Estimates, from a fitted model

Columns: ML-estimated band gap E_g [eV]; ML-estimated Debye temperature Θ_D [K]
Tl2Sb8Se3 is 0.62, 168
RbReI3 is 1.63, 95.7
Ba1.96Ca0.04ZnMoO6 is 2.79, 382
NiW0.94S0.06O4 is 2.89, 432
GeSb2 is 0.44, 214
Tb(AlS2)3 is 2.86, 348
P4Ir is 0.50, 483
Rb5CoW2S10 is 1.87, 172